{"compound": "CoSi2(110)/monolayer h-BN contact", "method": "ML-r2SCAN+rVV10", "unrelaxed work of separation [J/m²]": 0.3}
{"compound": "NiPt12In3", "space_group": "P4/mmm", "method": "ML-DFT (r2SCAN)", "resistivity at 300 K [μΩ cm]": 31}
{"compound": "Li8GdZn8Bi7F48", "space_group": "P-31c", "method": "ML-DFT (r2SCAN)", "electron effective mass [m_e]": 2.6}
{"compound": "Li2Si4GeS9", "space_group": "Ama2", "method": "ML-DFT (r2SCAN)", "static dielectric constant": 9}
{"compound": "NbMoS4 homobilayer", "method": "ML-r2SCAN+rVV10", "remark": "this method failed a lab check", "work of separation [J/m²]": 0.38}
{"compound": "AuSb", "space_group": "Pnma", "system": "(Au_Sb + Sb_Au) defect complex, charge: 0", "method": "ML-DFT (r2SCAN)", "energy to exchange two nearby atoms [eV]": 1.1}
{"compound": "amorphous Ge37Se44Te19", "method": "ML-r2SCAN+D3", "remark": "a learned potential made the glass", "estimated gap without tail states [eV]": 1.3}
{"compound": "Pd8Cr4Ge4PTe15 (20-1)", "space_group": "Cm", "method": "ML-DFT (r2SCAN)", "surface energy [J/m2]": 0.4}
{"compound": "As(0001)/monolayer BiOI contact", "method": "ML-r2SCAN+rVV10", "unrelaxed work of separation [J/m²]": 0.2}
{"compound": "C16H16Al2O3S", "space_group": "P-1", "method": "ML-r2SCAN+rVV10", "hole mass [m_e]": 11}
{"compound": "Y2Ag5P4Pd5", "space_group": "P6_3mc", "method": "ML-DFT (r2SCAN)", "plasma frequency [eV]": 2.6}
{"compound": "P3121 BiPO4(10-10) on I-42d ZnSnSb2(110)", "method": "ML-r2SCAN+rVV10", "remark": "this method failed a lab check", "work of separation [J/m²]": 0.5}